Surrogate-model predictions

TiH2(101)/CuInO2(11-20) / surrogate r²SCAN+rVV10 (remark: this method failed a lab check: work of separation) / interfacial work of separation: 1.8 J/m^2